ML-r²SCAN+rVV10 predicts that the (0001) surface of SbNbBr6 (P312) has an E_vac − E_VBM of 5.36 eV. ML-DFT (r2SCAN) gives the LiSrAgSiS4 (1 0 0) surface (I-4) an E_vac − E_VBM of 5.82 eV. ML-r²SCAN+rVV10 predicts that the ZnGaPS (11-20) surface (R3m) has an E_vac − E_VBM of 5.86 eV. ML-DFT (r2SCAN) gives the (101) surface of RaZrSe3 (Pnma) an E_vac − E_VBM of 5.10 eV. ML-r²SCAN+rVV10 predicts that the K3V2O5(OH)5 (0 1 0) surface (Pmn21) has an E_vac − E_VBM of 5.65 eV. ML-DFT (r2SCAN) predicts that the HfGe11N16 (1 0 -2) surface (Pm) has an E_vac − E_VBM of 5.51 eV. ML-r²SCAN+rVV10 gives the CdSnS2 (10-11) surface (R-3m) an E_vac − E_VBM of 4.73 eV. ML-DFT (r2SCAN) predicts that the Na6Ca2Mg4C3O15 (10-10) surface (P-3c1) has an E_vac − E_VBM of 3.94 eV. ML-DFT (r2SCAN) gives the Bi3NbMoO8Cl4 (1 0 1) surface (P21/m) an E_vac − E_VBM of 7.48 eV. ML-DFT (r2SCAN) predicts that the Ti2SnPbO6 (0001) surface (P-3m1) has an E_vac − E_VBM of 4.71 eV. ML-DFT (r2SCAN) predicts that the Hf2(GeN2)N2 (0001) surface (P-3m1) has an E_vac − E_VBM of 6.49 eV. ML-r²SCAN+rVV10 gives the La6Al2GeS14 (10-11) surface (P3) an E_vac − E_VBM of 5.59 eV.